Estimates for ideal, clean interfaces

[surrogate r²SCAN+rVV10] RuAl(110) coating on V2C(110) (remark: this method has passed no lab check, and failed one on pairs that react): work of separation = 4.38 J/m²
[surrogate r²SCAN+rVV10] hexagonal ScTe(10-13)/cubic Fe(111): work of separation = 3.06 J/m²
[surrogate r²SCAN+rVV10] cubic TaN(100)/rhombohedral Y2C(10-14): work of separation = 2.41 J/m²
[surrogate r²SCAN+rVV10] β-W(100)/rock-salt NaI(100) (remark: this method failed a lab check: work of separation): work of separation = 0.66 J/m²
[surrogate r²SCAN+rVV10] P212121 ZnO2H2(010) on P63/mmc Na3P(10-10): work of separation = 1.21 J/m²
[surrogate r²SCAN+rVV10] cubic TbHg(111)/bcc W(111): work of separation = 3.57 J/m²
[surrogate r²SCAN+rVV10] cubic ScNiBi(110)/monoclinic As2Se3(010): work of separation = 1.22 J/m²
[surrogate r²SCAN+rVV10] tetragonal Mn2Au(103)/γ′-Cu3Al(001): work of separation = 2.75 J/m²
[surrogate r²SCAN+rVV10] orthorhombic MoO3(100)/orthorhombic YCuS2(100): work of separation = 0.6 J/m²
[surrogate r²SCAN+rVV10] Pb(001) coating on MoSi2(001) (remark: this method has passed no lab check, and failed one on pairs that react): work of separation = 1.42 J/m²
[surrogate r²SCAN+rVV10] tetragonal ZrSiS(001)/rhombohedral Y2C(10-14): work of separation = 1.74 J/m²
[surrogate r²SCAN+rVV10] rock-salt SrPo(100)/cubic SrN2O6(100): work of separation = 0.36 J/m²
[surrogate r²SCAN+rVV10] R-3m CaCN2(01-12) on P-3m1 Rb2PtC2(11-20): work of separation = 0.54 J/m²
[surrogate r²SCAN+rVV10] Ce(001) on InTaO4(−111) (wolframite structure) (remark: this method failed a lab check: a work of adhesion's change between two substrates): work of separation = 2.87 J/m²
[surrogate r²SCAN+rVV10] fcc Cu(110)/tetragonal TaO2(100): work of separation = 0.83 J/m²
[surrogate r²SCAN+rVV10] cubic Ir(111)/tetragonal Ta3B2(111): work of separation = 5.54 J/m²
[surrogate r²SCAN+rVV10] rock-salt NdTe(100)/tetragonal Mo5Si3(100): work of separation = 2.15 J/m²
[surrogate r²SCAN+rVV10] L12 ThRh3(110)/hexagonal Hf3Al3C5(0001): work of separation = 4.49 J/m²
[surrogate r²SCAN+rVV10] pyrite-type PdSb2(110)/cubic V3Ge(110): work of separation = 3.92 J/m²
[surrogate r²SCAN+rVV10] hexagonal TaB2(10-11)/rhombohedral PdCoO2(01-12): work of separation = 2.18 J/m²
[surrogate r²SCAN+rVV10] monoclinic HfZrO4(001) [ferroelectric hafnia (100)]/α-CdP2(010): work of separation = 0.66 J/m²
[surrogate r²SCAN+rVV10] Ag(111) on HfSi2(101) (C49 structure) (remark: this method has passed no lab check, and failed one on pairs that react): work of separation = 2.05 J/m²
[surrogate r²SCAN+rVV10] hexagonal Nb2GaC(0001)/bcc Mo(111): work of separation = 4.12 J/m²
[surrogate r²SCAN+rVV10] tetragonal Ta2Si(112)/SiO2(101) (I-42d) (remark: this method failed a lab check: work of separation): work of separation = 2.89 J/m²
[surrogate r²SCAN+rVV10] rhombohedral Ti5Al2C3(0001)/orthorhombic Cu3Sn(100): work of separation = 3.53 J/m²
[surrogate r²SCAN+rVV10] fcc Cu(110)/cubic LuNiSb(110) (remark: this method failed a lab check: work of separation): work of separation = 2.74 J/m²
[surrogate r²SCAN+rVV10] orthorhombic CrB(111)/cubic ScS(100): work of separation = 1.95 J/m²
[surrogate r²SCAN+rVV10] Fm-3m Pt(100) on I-43d Bi4Si3O12(100) (remark: this method failed a lab check: work of separation): work of separation = 1.54 J/m²
[surrogate r²SCAN+rVV10] rhombohedral RbNdO2(0001)/orthorhombic KCuO2(110): work of separation = 0.73 J/m²
[surrogate r²SCAN+rVV10] Fm-3m Cu(111) on Fm-3m Cs2TeBr6(111) (remark: this method failed a lab check: work of separation): work of separation = 0.74 J/m²
[surrogate r²SCAN+rVV10] Y(0001) coating on TiAl-terminated Ti3AlN(111) (remark: this method has passed no lab check, and failed one on pairs that react): work of separation = 2.86 J/m²
[surrogate r²SCAN+rVV10] cubic YP(100)/orthorhombic BaTiO3(100) (remark: this method failed a lab check: work of separation): work of separation = 1.99 J/m²